Properties predicted by machine learning for real and hypothetical materials (not simulated directly)

Ca3SnO (Pm-3m), migration of the calcium interstitial, ion charge: 2, path: the easiest by ML-r2SCAN on a learned potential's paths -> activation barrier for hopping 0.31 eV